These calculated values have been blurred a little, so none is exact

{"compound": "Hf0.5Zr0.5O2 in hafnia's polar orthorhombic form, with Hf and Zr in alternate (001) planes", "system": "F_O-V_Hf complex", "method": "approximate HSE06", "remark": "the host may rearrange around F_O–v_Hf(0); F_O–v_Hf can rearrange into a lower defect; v_Hf(0) can rearrange into a lower defect; the host may rearrange around v_Hf(0); v_Hf can rearrange into a lower defect", "E_B (neutral) [eV]": 4.79}
{"compound": "α-quartz SiO2", "space_group": "P3221", "system": "single Cu interstitial and one S atom in place of a host O atom on neighbouring sites", "method": "approximate HSE06", "remark": "S_O–Cu_i(+2) is lower with its parts further apart", "binding energy (positive if they attract) (S_O(+1) + Cu_i(+1) → S_O–Cu_i(+2)) [eV]": 0.45}
{"compound": "zinc-blende GaP", "space_group": "F-43m", "system": "O_P-V_Ga complex", "method": "approximate HSE06", "remark": "v_Ga can rearrange into a lower defect", "binding energy with the Fermi level at mid-gap [eV]": 2.07}
{"compound": "monoclinic ZrO2", "system": "complex of F on the O site and Nb substituting for Zr", "method": "approximate HSE06", "complex binding energy, F_O(+1) + Nb_Zr(-1) → F_O–Nb_Zr(0) [eV]": 0.43}
{"compound": "hexagonal GaN", "system": "nearest-neighbour configuration of substitutional Li on the Ga site and Li substituting for Ga", "method": "approximate HSE06", "remark": "the host may rearrange around Li_Ga–Li_Ga(0)", "neutral binding energy [eV]": 2.46}
{"compound": "monoclinic HfO2", "space_group": "P21/c", "system": "complex of Si at a Hf site and Ti replacing a Hf atom", "method": "approximate HSE06", "remark": "some electrons of Si_Hf–Ti_Hf(-3) may be the host's own; some electrons of Si_Hf(-2) may be the host's own", "pair binding energy at total charge -3 [eV]": -0.28}
{"compound": "bixbyite In2O3", "space_group": "Ia-3", "system": "Mg_In-Si_In complex", "method": "approximate HSE06", "fixed-charge binding energy for Mg_In(0) + Si_In(+1) → Mg_In–Si_In(+1) [eV]": 0.73}